{"formula": "chromium(II) pyrophosphate (Cr2P2O7)", "sg": "C2/m, no. 12", "case": "(2 0 -1) facet, from the bulk band edges", "xc": "ML-DFT-HSE06", "E_vac − E_VBM [eV]": 6.68}
{"formula": "Ga7AgGd8O24", "sg": "P2_1/c, no. 14", "case": "(1 0 0) facet, from the bulk band edges", "xc": "ML-DFT-r2SCAN", "E_vac − E_VBM [eV]": 5.93}
{"formula": "indium(II) sulfide (InS)", "sg": "Pnnm, no. 58", "case": "(1 1 0) facet, from the bulk band edges", "xc": "ML-r2SCAN+rVV10", "E_vac − E_VBM [eV]": 5.88}
{"formula": "PtN4", "sg": "C2/c", "case": "(010) surface, from the bulk band edges", "xc": "ML-DFT-HSE06", "E_vac − E_VBM [eV]": 6.01}
{"formula": "CdMgO2", "sg": "R-3m, no. 166", "case": "(10-14) facet, from the bulk band edges", "xc": "ML-DFT-HSE06", "E_vac − E_VBM [eV]": 5.77}
{"formula": "Rb2PdH4", "sg": "P42/mnm", "case": "(100) surface, from the bulk band edges", "xc": "ML-r2SCAN+rVV10", "E_vac − E_VBM [eV]": 4.77}
{"formula": "V3In2MgAgO12", "sg": "C2/c, no. 15", "case": "(1 0 0) facet, from the bulk band edges", "xc": "ML-DFT-HSE06", "E_vac − E_VBM [eV]": 7.53}
{"formula": "BaPOF4", "sg": "Fdd2, no. 43", "case": "(1 0 0) facet, from the bulk band edges", "xc": "ML-DFT-HSE06", "E_vac − E_VBM [eV]": 7.52}
{"formula": "SnAl2Te", "sg": "I-42d, no. 122", "case": "(2 1 1) facet, from the bulk band edges", "xc": "ML-DFT-HSE06", "E_vac − E_VBM [eV]": 5.04}
{"formula": "tin(II) sulfate (SnSO4)", "sg": "Pnma, no. 62", "case": "(0 0 1) facet, from the bulk band edges", "xc": "ML-DFT-HSE06", "E_vac − E_VBM [eV]": 7.88}
{"formula": "CoMnO(AsO4)", "sg": "Pnma", "case": "(010) surface, from the bulk band edges", "xc": "ML-r2SCAN+U", "E_vac − E_VBM [eV]": 6.26}
{"formula": "C15H10Cl3HgN3O", "sg": "P-1, no. 2", "case": "(-1 1 2) facet, from the bulk band edges", "xc": "ML-DFT-HSE06", "E_vac − E_VBM [eV]": 6.93}